Estimates for ideal, clean interfaces

When ScS(100) with a β-MoTe₂(001) overlayer is calculated with estimated r2SCAN+rVV10, the work of separation is 0.75 J/m².